Estimates, from a fitted model

Each compound, then its ML-estimated band gap energy [electron volts]
BaFCl0.82Br0.18 is 7.38
Na2Te6O13 is 3.64
Cu2Zn0.9Cd0.1SnS4 is 1.50
Co(BiO3)2 is 0.97
dichlorine monoxide is 2.77
monoclinic Na2TeBr6 (P2_1/c, monoclinic) is 2.32
Cl6H8N2Se is 3.25
ZnSe0.46S0.54 is 3.04
H24ZnN8Br2 is 5.35
Hf0.39Ti0.61Se2 is 0.24
Zn2PBr is 2.73
BaTi0.7Zr0.3S3 is 0.70
Tl2HgSn0.95Ge0.05S4 is 1.86
Ag7GeSe5I (F-43m) is 0.96
Na4Hf2Ge2.82Ti0.18O12 is 4.65
CsLaSnS4 is 2.95